Output of a DFT surrogate for materials that may not exist (not simulated directly).

With ML-r²SCAN with HSE06 band edges, we obtain for a Ni-for-Sc substitution (Ni_Sc) in Sc₃GaO₆ (R3̄, rhombohedral) (Δμ at the growth limit of lowest defect ΔH_f) (remark: further charges may be stable) a defect formation energy of the +1 charge state for E_F at the valence band edge of 0.16 eV. Calculations on a Sb-for-Te substitution (Sb_Te) in germanium telluride (R3m, rhombohedral) (Δμ at the growth limit of lowest defect ΔH_f) with ML-r²SCAN+rVV10 with HSE06 band edges (remark: further charges may be stable) yield a defect formation energy of the +1 charge state for E_F at the valence band edge of 1.30 eV. With ML-r²SCAN with HSE06 band edges, we obtain for a Si-for-Se substitution (Si_Se) in Nb₂Pd₃Se₈ (Pbam, orthorhombic) (Δμ at the growth limit of lowest defect ΔH_f) (remark: further charges may be stable) a defect formation energy of the +1 charge state for E_F at the valence band edge of 1.85 eV. Calculations on interstitial H (Hᵢ) in Ge₃O₄ (P4₂/mbc, tetragonal) (Δμ at the growth limit of lowest defect ΔH_f) with ML-r²SCAN with HSE06 band edges (remark: further charges may be stable) yield a defect formation energy of the +1 charge state for E_F at the valence band edge of 0.03 eV. Calculations on a Eu-for-Mg substitution (Eu_Mg) in Mg₄ZnS₅ (P2₁, monoclinic) (Δμ at the growth limit of lowest defect ΔH_f) with ML-r²SCAN+rVV10 with HSE06 band edges (remark: further charges may be stable) yield a defect formation energy of the +1 charge state for E_F at the valence band edge of -0.33 eV. Calculations on an As-for-O substitution (As_O) in weberite-type Y₃TaO₇ (C222₁, orthorhombic) (Δμ at the growth limit of lowest defect ΔH_f) with ML-r²SCAN with HSE06 band edges (remark: further charges may be stable) yield a defect formation energy of the +1 charge state for E_F at the valence band edge of 0.31 eV. Calculations on a Be vacancy (V_Be) in BeHgSn₂As₄ (I4̄, tetragonal) (Δμ at the growth limit of lowest defect ΔH_f) with ML-r²SCAN+rVV10 with HSE06 band edges (remark: further charges may be stable) yield a defect formation energy of the +1 charge state for E_F at the valence band edge of 1.54 eV. With ML-r²SCAN with HSE06 band edges, we obtain for an As vacancy (V_As) in BaNiAsF (P4/nmm, tetragonal) (Δμ at the growth limit of lowest defect ΔH_f) (remark: further charges may be stable) a defect formation energy of the +1 charge state for E_F at the valence band edge of 0.64 eV. With ML-r²SCAN with HSE06 band edges, we obtain for the Y self-interstitial (Yᵢ) in YV₂Au₂S₆ (P1, triclinic) (Δμ at the growth limit of lowest defect ΔH_f) (remark: further charges may be stable) a defect formation energy of the +1 charge state for E_F at the valence band edge of 2.58 eV. Calculations on the Na self-interstitial (Naᵢ) in sodium telluride (Fm3̄m, cubic) (Δμ at the growth limit of lowest defect ΔH_f) with ML-r²SCAN+rVV10 with HSE06 band edges (remark: further charges may be stable) yield a defect formation energy of the +1 charge state for E_F at the valence band edge of -1.87 eV. Calculations on Zr on La's site in La2ZnPtO6 (P21/c) (in the growth that favours it most) with ML-r²SCAN with HSE06 band edges (remark: further charges may be stable) yield a defect formation energy of the +1 charge state for E_F at the valence band edge of 0.15 eV. With ML-r²SCAN with HSE06 band edges, we obtain for the P self-interstitial (Pᵢ) in indium phosphide (P6₃mc, hexagonal) (Δμ at the growth limit of lowest defect ΔH_f) (remark: further charges may be stable) a defect formation energy of the +1 charge state for E_F at the valence band edge of 2.11 eV. Calculations on a Lu-for-Hf substitution (Lu_Hf) in hafnium oxide (P2₁/c, monoclinic) (Δμ at the growth limit of lowest defect ΔH_f) with ML-r²SCAN with HSE06 band edges (remark: further charges may be stable) yield a defect formation energy of the +1 charge state for E_F at the valence band edge of 1.75 eV. With ML-r²SCAN with HSE06 band edges, we obtain for a Ga-for-O substitution (Ga_O) in sillenite Bi₁₂GeO₂₀ (Δμ at the growth limit of lowest defect ΔH_f) (remark: further charges may be stable) a defect formation energy of the +1 charge state for E_F at the valence band edge of 1.38 eV. With ML-r²SCAN with HSE06 band edges, we obtain for a Ru-for-Sn substitution (Ru_Sn) in CaTi₂CdSn₂O₁₀ (I4̄m2, tetragonal) (Δμ at the growth limit of lowest defect ΔH_f) (remark: further charges may be stable) a defect formation energy of the +1 charge state for E_F at the valence band edge of -1.69 eV. Calculations on a Zr-for-Ho substitution (Zr_Ho) in M-holmium tantalate (Δμ at the growth limit of lowest defect ΔH_f) with ML-r²SCAN with HSE06 band edges (remark: further charges may be stable) yield a defect formation energy of the +1 charge state for E_F at the valence band edge of -3.98 eV.